NiSnSeO6 (P-31c), at 300 K
functional: ML-r2SCAN+U
isotopically pure lattice thermal conductivity: 15 W/(m K)

tetragonal BeCdSi2P4 (#82), temperature: 300
functional: ML-r²SCAN
Tr(κL)/3 of the isotopically pure material at 300 K (BTE, r2SCAN functional): 21 W/(m K)

Cs2CdTe5 (I4mm)
functional: ML-r2SCAN+rVV10
Tr(κL)/3 of the isotopically pure material at 300 K (BTE, r2SCAN functional): 0.4 W/(m K)

orthorhombic Sm3SbO7 (#63)
functional: ML-r²SCAN
Tr(κL)/3 of the isotopically pure material at 300 K (BTE, r2SCAN functional): 2.3 W/(m K)

trigonal Ca2YbTe3 (#164), at 300 K
functional: ML-r2SCAN+rVV10
isotopically pure lattice thermal conductivity: 6 W/(m K)

tetragonal Hf2FePtSb2 (#122), temperature: 300
functional: ML-r2SCAN+rVV10
Tr(κL)/3 of the isotopically pure material at 300 K (BTE, r2SCAN functional): 11 W/(m K)

orthorhombic HgAl2GeAs4 (#31), at 300 K
functional: ML-r2SCAN+rVV10
isotopically pure lattice thermal conductivity: 5 W/(m K)

rhombohedral TlSiP3O11 (#167), at 300 K
functional: ML-r2SCAN+U
isotopically pure lattice thermal conductivity: 4 W/(m K)

monoclinic Zn3Rh2SnO8 (#12), at 300 K
functional: ML-r²SCAN
isotopically pure lattice thermal conductivity: 27 W/(m K)

monoclinic MnSiO3 (#15), at 300 K
functional: ML-r2SCAN+U
isotopically pure lattice thermal conductivity: 3 W/(m K)

trigonal SrRu2O6 (#162), at 300 K
functional: ML-r²SCAN
isotopically pure lattice thermal conductivity: 7 W/(m K)

rhombohedral PdSnS4 (#166), temperature: 300
functional: ML-r2SCAN+rVV10
Tr(κL)/3 of the isotopically pure material at 300 K (BTE, r2SCAN functional): 30 W/(m K)

PdSi64 (P-43m)
functional: ML-r²SCAN
Tr(κL)/3 of the isotopically pure material at 300 K (BTE, r2SCAN functional): 8 W/(m K)

monoclinic NiHfSi2O7 (#5), at 300 K
functional: ML-r2SCAN+U
isotopically pure lattice thermal conductivity: 4 W/(m K)

CdP2O6 (C2/c), at 300 K
functional: ML-r²SCAN
isotopically pure lattice thermal conductivity: 2.0 W/(m K)

triclinic TmAl3Sb4Rh4O22 (#2), at 300 K
functional: ML-r²SCAN
isotopically pure lattice thermal conductivity: 9 W/(m K)

orthorhombic CsLuBeSe3 (#63)
functional: ML-r2SCAN+rVV10
Tr(κL)/3 of the isotopically pure material at 300 K (BTE, r2SCAN functional): 1.9 W/(m K)

orthorhombic Ca5In2As6 (#55), temperature: 300
functional: ML-r2SCAN+rVV10
Tr(κL)/3 of the isotopically pure material at 300 K (BTE, r2SCAN functional): 2.1 W/(m K)

Cu2MgGeSeTe3 (Cm)
functional: ML-r²SCAN
Tr(κL)/3 of the isotopically pure material at 300 K (BTE, r2SCAN functional): 5 W/(m K)

triclinic Sr2MoO5 (#1), at 300 K
functional: ML-r2SCAN+U
isotopically pure lattice thermal conductivity: 1.8 W/(m K)

triclinic Pr4Co2Si3O15 (#1), at 300 K
functional: ML-r²SCAN
isotopically pure lattice thermal conductivity: 2.0 W/(m K)

rhombohedral NaCa2CuS3 (#160), at 300 K
functional: ML-r²SCAN
isotopically pure lattice thermal conductivity: 2.8 W/(m K)

Al4BiAs3 (P-43m), at 300 K
functional: ML-r2SCAN+rVV10
isotopically pure lattice thermal conductivity: 34 W/(m K)

monoclinic Tm2O2Te (#15), temperature: 300
functional: ML-r²SCAN
Tr(κL)/3 of the isotopically pure material at 300 K (BTE, r2SCAN functional): 5 W/(m K)

monoclinic BiRuO4 (#15), at 300 K
functional: ML-r²SCAN
isotopically pure lattice thermal conductivity: 5 W/(m K)

rhombohedral SrMgSe2 (#166), at 300 K
functional: ML-r2SCAN+rVV10
isotopically pure lattice thermal conductivity: 4 W/(m K)

monoclinic Lu2NiMnO6 (#14), at 300 K
functional: ML-r2SCAN+U
isotopically pure lattice thermal conductivity: 6 W/(m K)

monoclinic FeVO4 (#9)
functional: ML-r2SCAN+rVV10
Tr(κL)/3 of the isotopically pure material at 300 K (BTE, r2SCAN functional): 4 W/(m K)

monoclinic CrN6H18I7 (#12), temperature: 300
functional: ML-r2SCAN+rVV10
Tr(κL)/3 of the isotopically pure material at 300 K (BTE, r2SCAN functional): 1.1 W/(m K)

monoclinic Ba3La2(TeO3)5F2 (#12), at 300 K
functional: ML-r²SCAN
isotopically pure lattice thermal conductivity: 1.1 W/(m K)

monoclinic C14H9Cl2NO (#4), at 300 K
functional: ML-r²SCAN
isotopically pure lattice thermal conductivity: 1.4 W/(m K)

Sr3V2O6 (R-3c), at 300 K
functional: ML-r2SCAN+U
isotopically pure lattice thermal conductivity: 5 W/(m K)